Estimates, from a fitted model

For each compound: ML-estimated E_g [electronvolts]; ML-estimated average atomic volume [Å³]; ML-estimated heat of formation [eV/atom]
Sn₀.₉₉Na₀.₀₁S: 1.14 25 -0.53
Ga₁.₆Cu₁.₀₅S₁.₉₅: 1.97 18.6 -0.69
CsCu₂O₂: 1.91 18.6 -1.06
SrH₃NF: 5.60 11.8 -1.41
VFe(SeO₄)₂: 2.05 13.1 -1.48
monoclinic LaSm₂.₈Tb₀.₂S₆ (P2₁/m): 2.21 24 -2.38
hexagonal NbZnS₃ (P6₃/mmc): 1.08 19.4 -1.07
FeAg0.94Cu0.06Se2: 0.30 23 -0.29
tetragonal Cd₀.₀₆Hg₀.₉₄In₂Se₄ (P4̄2m): 1.25 28 -0.54
Zn3Sb1.8Bi0.2: 0.33 24 -0.12
Zn₀.₇₂Cd₀.₂₈S: 3.14 21 -0.96
RbErSiO₄: 6.64 14.7 -3.32
Ca₀.₃₄Ge₀.₆₆Se: 1.49 24 -0.89
Sr₂.₇₆Mg₀.₂₄NiPtO₆: 2.46 13.3 -2.21
AlSi0.92Ge0.08Se: 1.86 23 -0.69
LiCsCr₂O₇: 2.27 16.6 -1.94